Learned estimates of DFT results for real and hypothetical materials (not simulated directly).

Crystal  Symmetry  Method  Interband imaginary permittivity ε″ at 1.25 eV
La₈Zn₂In  C2/m  ML-r²SCAN  42.6
CeGdGa₂I₂  P3m1  ML-r2SCAN+rVV10  10.7
PtMgAuRh  I-4m2  ML-r²SCAN  29.6
PdZn₅Co₇  Imm2  ML-r²SCAN  32.6
YMg₄Ga₂  Cmmm  ML-r²SCAN  30.2
Mn2Pd4AlRh  R-3m  ML-r²SCAN  29.9
Ca₂Mg₂Ge₃Pt  C2/c  ML-r²SCAN  15.0
Hf₂CSn  P6₃/mmc  ML-r²SCAN  18.4
La₇Tl₇SnPd₁₇  P4/mmm  ML-r²SCAN  26.0
LaYMo₂In₃  Cm  ML-r²SCAN  28.4
La₄Ga  I4/m  ML-r²SCAN  46.8
MgAgBi  Pnma  ML-r2SCAN+rVV10  16.5